Estimates, from a fitted model

For each compound: ML-estimated room-temperature thermal conductivity [W/(m K)]; ML-estimated formation enthalpy [eV/at.]
HfTbH7NF11: 1.30, -2.49
PdBeTa: 23.9, -0.39
Zn3Si2Te6: 2.13, -0.36
Sn8As3Ru13: 6.3, -0.21
ScYS (space group F-43m): 9.8, -1.56
PrAgCs2Br6: 0.320, -1.89
BeGeAs2: 37.1, -0.21
SrBi0.8Sb0.2PbS3F (space group P4/nmm): 0.77, -1.45
CrGdS3 (space group Pnma): 1.86, -1.61
CrNiSn: 6.1, -0.12
SbF5: 2.57, -2.26
Lu2Yb2Sm2Si6O21: 3.91, -3.53
BaMn2AlP3: 2.28, -0.89
Au12Nb4S13: 0.89, -0.40
Ga4Yb3Br3O9: 3.91, -2.65
TlRb5O4: 1.19, -1.27
BiTePSe2: 0.75, -0.18
Mn7Sr2K3Sb7: 2.60, -0.52
CoNi2: 139, -0.03
Ag0.04Cu0.96P: 5.5, -0.13
NbLi4CsO5: 1.29, -2.45
KGe3As4: 2.78, -0.20
Fe3Cr4Na3S11: 1.88, -0.95
Bi2YbSr2: 1.22, -1.04